Surrogate-model predictions

crystal  method  remark  work of separation [J/m²]
orthorhombic PtF₄(100) deposited on trigonal HfS₂(0001)  surrogate r2SCAN+rVV10  -  0.2
tetragonal Zr₅Te₄(110) deposited on cubic RuSi(110)  surrogate r2SCAN+rVV10  this method failed a lab check: work of separation  1.5